Properties predicted by machine learning for materials that may not exist.

We ran ML-r²SCAN on HgMoNRuTa6 (P4/mmm) and found that its A^U is 0.38. When Au2Hf3Sb (P4/mmm) is calculated with ML-r²SCAN, the A^U is 1.36. When F5MoSr (C2/c) is calculated with ML-r2SCAN+U, the A^U is 11.1. We ran ML-r²SCAN on Ga4K6O9 (P-1) and found that its A^U is 0.81. We ran ML-r²SCAN on Al4Co3Cu4Si (P6/mmm) and found that its A^U is 0.37. When FeO6YZr2 (R3) is calculated with ML-r2SCAN+U, the A^U is 0.55. We ran ML-r2SCAN+U on Co3NiO8Pb (C2/m) and found that its A^U is 1.86. When Bi4SrTe7 (P-3m1) is calculated with ML-r²SCAN, the A^U is 1.07. We ran ML-r²SCAN on Bi4InS8 (F-43m) and found that its A^U is 0.63. When Ba3H2O14Ta4 (C2/c) is calculated with ML-r²SCAN, the A^U is 0.88. We ran ML-r²SCAN on Cd5Cr10Nb3Ru12 (P-3m1) and found that its A^U is 0.49. When In2SeSn (I-42d) is calculated with ML-r2SCAN+rVV10, the A^U is 0.97.